Calculated results with some random noise added

hexagonal GaN, Ca_Ga substitutional defect in the first coordination shell of the Ca-on-Ga substitution | approximate HSE06 | E_C − ε(-1/-2): 1.6 eV
alpha-Al2O3, complex of Si at an Al site and a Zr atom occupying an Al site | approximate HSE06 | transition level above valence band (0/-2): 7.42 eV
monoclinic HfO2, complex of C on the O site and Sr on the Hf site | approximate HSE06 | reaction energy gain for C_O(0) + Sr_Hf(-2) → C_O–Sr_Hf(-2): 0.85 eV
4H-SiC, P_C-N_i pair | approximate HSE06 (remark: N_i can rearrange into a lower defect) | equilibrium binding energy at mid-gap: -0.11 eV
Hf0.5Zr0.5O2 in hafnia's polar orthorhombic form, with Hf and Zr in alternate (001) planes, Al_Zr-C_O complex | approximate HSE06 | binding energy of the complex formed via Al_Zr(-1) + C_O(-2) → Al_Zr–C_O(-3): -0.43 eV
wurtzite AlN, yttrium in place of one aluminum atom paired with a missing nitrogen atom | approximate HSE06 (remark: at or just beyond a band edge in HSE06) | transition level above valence band (-2/-3): 5.82 eV
Si, Cu interstitial [0], diamond-cubic, unpaired electrons: 1 | approximate r2SCAN (remark: At the lowest form or the saddle a carrier is only weakly bound, and spreads over much of the supercell) | migration barrier (in all three dimensions): 0.5 eV